Machine-learned estimates follow: all values approximate what the named method would give, and none is a calculation or measurement. Some random noise has been added.

The surrogate HSE06 number for the neutral-pair binding energy of Si containing Ag substituting for Si and one Cr atom in an interstitial position as nearest neighbours is 2.0 eV.
With exchange and correlation described by surrogate r2SCAN, the segregation energy (minimum dopant energy over interface sites minus its energy within the semiconductor) for the Au interstitial at the buried interface of Re-covered Si(111) (remark: an idealized interface) is -1.7 eV.
The surrogate r2SCAN+rVV10 relaxed adhesion energy (work per area to split the interface, minimized over which surface keeps the impurity) for the interface between Cu(111) and TiN(001) (rock salt structure) containing an amount of B equivalent to 0.15 ML (remark: this method has passed no lab check, and failed one on pairs that react) is 2.6 J/m².
Turning to the Bi-on-Zn substitution as a nearest neighbour of substitutional N on the O site in wurtzite ZnO, the surrogate HSE06 binding energy (drop in energy from two distant neutral defects to one neutral pair) amounts to 2.0 eV.
Density functional theory with surrogate r2SCAN puts the segregation energy (minimum dopant energy over interface sites minus its energy within the semiconductor) for the Sb_Ge substitutional defect at the buried interface of Hf5Si3-covered Ge(110) (remark: an idealized interface) at about -1.4 eV.
Applied to the amorphous Al0.6Hf0.4O1.7/SiGe(001) interface with an extra H atom between lattice sites (remark: an idealized interface; a learned potential made the glass), surrogate r2SCAN gives the segregation energy (minimum dopant energy over interface sites minus its energy within the semiconductor) as -1.1 eV.
[surrogate r2SCAN] The work of separation (relaxed separated slabs minus the joined interface, per unit area, with the impurity on its preferred side) for TiN(001) on B-ended CuAl2-type Ta2B(001) with B at a coverage of 1/3 ML where the two meet (remark: not checked against measurements) is about 1.78 J/m2.
For an interface between Hf5Si3 and SiGe(110) containing an interstitial Cu atom (remark: an idealized interface), surrogate r2SCAN gives the segregation energy as about -1.7 eV.
As for P on the N sublattice with substitutional Se on the N site as its nearest neighbour in cubic BN, the complex binding energy (sum of the two neutral formation energies minus that of the neutral pair) with surrogate HSE06 comes out at 0.87 eV.
Note on a defect pair in SiGe, ordered as zinc blende (the real alloy is random) with substitutional Ca on the Ge site next to Na on the Ge sublattice: pair binding strength (energy by which the neutral pair lies below its separate neutral constituents) with surrogate HSE06 is about 3.13 eV.
Surrogate r2SCAN predicts the interface segregation energy (lowest-energy interface site minus semiconductor bulk site) for an interface between Ir and Si(001) containing one Ni atom in an interstitial position (remark: an idealized interface) to be about -1.62 eV.
The interstitial detachment energy (cost of moving the added interstitial far from the cluster, all species neutral) obtained with surrogate HSE06 for a vacancy with one Mg on neighbouring lattice sites in silicon after capturing an extra H atom between lattice sites is 2.58 eV.
The entry for one W atom in an interstitial position at the Si(110) face beneath a layer of Ti3Rh5 (remark: an idealized interface) records the surrogate r2SCAN segregation energy (energy change on moving the dopant from inside the semiconductor to its most stable interface site) as about -2.81 eV.
For the pair binding energy (energy of the isolated neutral defects minus that of the neutral pair) of interstitial Na immediately neighbouring Co occupying one Zr site in ZrO2 (P21/c), surrogate HSE06 yields 5.3 eV.
For reference, the surrogate HSE06 binding energy of the added interstitial for the vacancy-dopant cluster Sn4V in Si after capturing interstitial Pd (remark: all defects neutral) is about 1.4 eV.
In the case of a layer of Ag(001) on a substrate of rutile-type SnO2(101) with 9.8 atoms/nm² of N sandwiched between them (remark: not checked against measurements), the relaxed work of separation (impurity left on the energetically preferred surface) from surrogate r2SCAN is about 0.09 J/m2.
With exchange and correlation described by surrogate HSE06, the pair binding energy for interstitial Zr paired with Se on the O sublattice at nearest-neighbour distance in BeO (remark: all defects neutral) is 0.44 eV.
Surrogate HSE06 predicts the complex binding energy (sum of the two neutral formation energies minus that of the neutral pair) for the Ta interstitial in the first coordination shell of interstitial B in SiGe, ordered as zinc blende (the real alloy is random) to be 1.8 eV.
